Learned estimates of DFT results for known or invented materials (not first-principles results)

| Crystal | Symmetry | Theory | Predicted energy gap including spin-orbit interaction [eV] |
|---|---|---|---|
| Ge4TeSeS2 | P2/m, No. 10 | ML-DFT-HSE06 | 0.26 |